These calculated values have been blurred a little, so none is exact.

As for an interstitial copper atom at the interface of AlAs grown on (001)-oriented GaAs (1.56 × 10¹⁴ atoms per square centimeter), the interfacial segregation energy relative to bulk AlAs with approximate HSE06 comes out at about -0.01 eV.
The approximate r2SCAN data give the E_seg (from bulk Si) for O as an interstitial at the interface of Si0.5Ge0.5 on Si(110) (0.6×10¹⁴ per cm²) (remark: the alloy is an ordered stand-in) as about -0.20 eV.
The predicted interfacial segregation energy relative to bulk In0.25Ga0.75As for Sb_As at the In0.25Ga0.75As/GaAs(001) interface (0.78 × 10¹⁴ atoms per square centimeter), using approximate r2SCAN, is 0.01 eV.
Question: For the Ge/Si0.25Ge0.75(001) heterojunction with an interfacial Ge or Si atom replaced by Sn (1.59 × 10¹⁴ atoms per square centimeter) (remark: the alloy is an ordered stand-in), what is the interfacial segregation energy relative to bulk Si0.25Ge0.75 in approximate r2SCAN? Answer: about -0.08 eV.
The interfacial segregation energy relative to bulk Si0.75Ge0.25 obtained with approximate r2SCAN for Te substituting for Ge or Si at the Si/Si0.75Ge0.25(001) interface (0.83 × 10¹⁴ atoms per square centimeter) (remark: the alloy is an ordered stand-in) is about 0.0 eV.
The approximate r2SCAN functional places the interfacial segregation energy relative to bulk Si0.5Ge0.5 for As in place of Ge or Si at the interface of Si0.5Ge0.5 on Ge(001) (0.78×10¹⁴ per cm²) (remark: the alloy is an ordered stand-in) at 0.1 eV.
The predicted interfacial segregation energy relative to bulk In0.25Ga0.75As for Fe in place of Ga or In at the interface of In0.25Ga0.75As on GaAs(001) (1.56×10¹⁴ per cm²), using approximate HSE06, is about 0.00 eV.
Estimated interfacial segregation energy relative to bulk Al0.25Ga0.75N for As_N at the Al0.25Ga0.75N/GaN(0001) interface (2.85 × 10¹⁴ atoms per square centimeter) (approximate HSE06): about -0.31 eV.
